These calculated values have been blurred a little, so none is exact.

If you need the conduction band offset of the second layer with respect to the first layer for the InAs/CdMgSe (37.5% Cd) heterojunction on GaAs0.1875Sb0.8125(110) (remark: this method failed a lab check: barrier for electrons), approximate HSE06 + SOC gives about 0.58 eV.
Within the approximate HSE06 + SOC approximation, the conduction band offset of the second layer with respect to the first layer for the ZnSe/Hg0.5Zn0.4375Mg0.0625S heterojunction on ZnSe(110) takes the value -0.68 eV.
Next is MgSe0.75Te0.25/CdS0.125Se0.875 on GaSb(001), where approximate HSE06 + SOC puts the conduction band offset of the second layer with respect to the first layer at -1.23 eV.
Note that the approximate HSE06 + SOC conduction band offset of the second layer with respect to the first layer for the InAlP (56.25% In)/In0.25Al0.75As0.3125P0.6875 heterojunction on GaAs(110) is about -0.17 eV.
For the conduction band offset of the second layer with respect to the first layer for the Al0.5625Ga0.4375As0.5625Sb0.4375/GaAsSb (37.5% Sb) heterojunction on InP(001), the approximate HSE06 + SOC value is about -0.38 eV.
The predicted conduction band offset of the second layer with respect to the first layer for the In0.9375Ga0.0625P0.5625Sb0.4375/Al0.3125Ga0.6875As0.0625Sb0.9375 heterojunction on GaSb(001), using approximate HSE06 + SOC, is 0.82 eV.
Approximate HSE06 + SOC predicts the conduction band offset of the second layer with respect to the first layer for GaAs/In0.375Ga0.625As0.4375P0.5625 on GaAs(001) to be -0.1 eV.
